ML-r2SCAN+rVV10 gives YSb(100) [Fm-3m]/ZnPdF6(01-12) [R-3] (remark: this method failed a lab check) a work of separation of 2.58 J/m².

ML-r2SCAN+rVV10 gives CdSe(0001)B [P6_3mc]/GaAs(111)B [F-43m], fit 3 (remark: this method failed a lab check) a work of separation of 1.51 J/m².

ML-r2SCAN+rVV10 gives ZnGa2Se4(100) [I-4]/Au(100) [Fm-3m] (remark: this method failed a lab check) a work of separation of 1.12 J/m².

ML-r2SCAN+rVV10 predicts that BN(0001) [P6_3/mmc]/Ca2SnO4(010) [Pbam] (remark: this method failed a lab check) has a work of separation of 0.61 J/m².